Machine-learning estimates, not calculations

At the surrogate HSE06 level, the Be_Si substitutional defect as a nearest neighbour of P occupying one Si site in 3C-SiC (remark: shallow levels aren't counted) shows a 0/-1 level, VBM-referenced of 0.82 eV.
At the surrogate HSE06 level, a Ta_La substitution beside Sn in place of one La atom in rhombohedral LaAlO3 (remark: shallow levels aren't counted) shows a +1/0 thermodynamic level (from VBM) of 4.09 eV.